The following values are all machine-learning estimates of the named functional's results, rather than calculations or measurements. Some random noise has been added.

The value we adopt for the ML-r2SCAN work of adhesion (energy per area to part the interface into relaxed surfaces, leaving the impurity where the energy is lower) of Ag(111)/Mo-ended CuAl2-type Mo2B(001) with 13.1 N atoms per square nanometre between film and substrate (remark: not checked against measurements) is about 0.37 J/m².
Method: ML-r2SCAN+rVV10; property: relaxed work of separation; structure: an interface holding Cl at an areal density of 11.5 nm^-2 between Sb(0001) and baddeleyite-type HfO2(-111) (remark: this method failed a lab check: a work of adhesion's change between two substrates); value: about 0.4 J/m2.
With exchange and correlation described by ML-r2SCAN, the segregation energy (energy change on moving the dopant from inside the semiconductor to its most stable interface site) for an interstitial Hf atom at the junction of Ni3Ge and Si(001) (remark: an idealized interface) is -2.73 eV.
Estimated defect-defect binding energy for the Ga_Ge substitutional defect and the Co_Ge substitutional defect in adjacent positions in the Ge lattice (remark: all defects neutral) (ML-HSE06): about 0.0 eV.
For the nearest-neighbour configuration of Cd substituting for B and the O-on-N substitution in cubic BN, the ML-HSE06 binding energy (energy released when two neutral defects form a neutral pair) is 4.74 eV.
For a system consisting of RuAl(110) in contact with W-ended WC(0001) (tungsten carbide structure) across an interface containing an amount of Si equivalent to 0.62 ML (remark: this method has passed no lab check, and failed one on pairs that react), the ML-r2SCAN+rVV10 work of separation (relaxed separated slabs minus the joined interface, per unit area, with the impurity on its preferred side) is about 4.1 J/m².
Property: relaxed work of separation (impurity left on the energetically preferred surface); system: an overlayer of Pd(001) on NbN(001) (rock salt structure) with 10.3 atoms of F per square nanometre at the buried interface (remark: not checked against measurements); ML-r2SCAN value: 0.0 J/m2.
Entry for the RuAl(110)/YB2(10-11) (aluminium diboride structure) interface with 0.81 ML of H (remark: not checked against measurements): ML-r2SCAN work of separation (relaxed, with the impurity staying on whichever surface gives the lower energy) = about 1.67 J/m2.
The predicted interfacial segregation energy (energy at the preferred interface site, taking the semiconductor interior as zero) for one Ru atom in an interstitial position located at the Si(111)/PdGe boundary (remark: an idealized interface), using ML-r2SCAN, is -1.98 eV.
Question: For a defect pair in zinc-blende ZnS with interstitial Ru next to one Bi atom in place of a host S atom, what is the pair binding energy (energy of the isolated neutral defects minus that of the neutral pair) in ML-HSE06? Answer: 2.8 eV.
Within ML-r2SCAN, the bulk-to-interface transfer energy (dopant energy at the best interface site minus that in the semiconductor) for In on the Si sublattice at the junction of Ta (bcc) and SiGe(110) (remark: an idealized interface) comes to about -1.3 eV.
Within ML-r2SCAN, the interfacial segregation energy for the HfN/Si(110) heterointerface hosting one vanadium atom in an interstitial position (remark: an idealized interface) comes to about -2.47 eV.
Next is a substitutional Mo atom and Al occupying one Si site side by side in silicon, where ML-HSE06 puts the pair binding strength (energy by which the neutral pair lies below its separate neutral constituents) at -0.06 eV.
ML-HSE06 predicts the neutral complex binding energy for the first-neighbour pair formed by In substituting for Si and a single Cr interstitial in silicon to be about 1.5 eV.
If ML-HSE06 is used for a monovacancy with two C and two Te substituted in its first shell in germanium (remark: all defects neutral), the resulting total vacancy-dopant binding energy is about 5.3 eV.
For reference, the ML-r2SCAN+rVV10 relaxed film-substrate work of separation for Sb(0001) deposited over 4.1e14 O atoms per square centimetre on delafossite-type PdCoO2(01-12) (remark: this method has passed no lab check, and failed one on pairs that react) is about 1.3 J/m².
